Sr3V8ZnO24 (P21, no. 4) / ML-DFT-r2SCAN / estimated gap slope with log volume 0.23 eV
ZnBe2Se3 (C2) / ML-r²SCAN+rVV10 / estimated gap slope with log volume 1.85 eV
ZnIn4P4S (R3m, no. 160) / ML-r²SCAN+rVV10 / estimated gap slope with log volume -3.92 eV
Cd2(O2)F6 (Fmmm, no. 69) / ML-r²SCAN+rVV10 / estimated gap slope with log volume 0.12 eV
calcium stannate (R-3, no. 148) / ML-DFT-r2SCAN / estimated gap slope with log volume -6.22 eV
ZnTeS4 (C2/m, no. 12) / ML-r²SCAN+rVV10 / estimated gap slope with log volume 0.91 eV
AgIn(HPO4)2 (P21/c, no. 14) / ML-DFT-r2SCAN / estimated gap slope with log volume -0.70 eV
Sr3Si3SbP3O7 (P-1, no. 2) / ML-r²SCAN+rVV10 / estimated gap slope with log volume -0.24 eV
AgGa2PSe2 (I-4m2, no. 119) / ML-r²SCAN+rVV10 / estimated gap slope with log volume -3.74 eV
Sr2BiInSe5 (Cmc21) / ML-r²SCAN+rVV10 / estimated gap slope with log volume 0.27 eV
La3AuMnSe7 (P63, no. 173) / ML-r²SCAN+rVV10 / estimated gap slope with log volume 1.29 eV
YBe2F7 (Pa-3, no. 205) / ML-DFT-r2SCAN / estimated gap slope with log volume -4.16 eV
Co3Mn2V4O14F2 (C2/m) / ML-r²SCAN+U / estimated gap slope with log volume 3.62 eV
V2MoSiS6 (P1) / ML-r²SCAN+U / estimated gap slope with log volume 0.98 eV
Ag2BiAlO4 (P2/m) / ML-DFT-r2SCAN / estimated gap slope with log volume 0.32 eV
CuCd2F7 (C2) / ML-r²SCAN+U / estimated gap slope with log volume -0.16 eV